Properties predicted by machine learning for possibly hypothetical materials (not first-principles results)

[ML-r2SCAN meta-GGA] Ti-Rh-Pt compound Ti2RhPt (P4/mmm, No. 123): elastic stiffness C66 = 57.8 GPa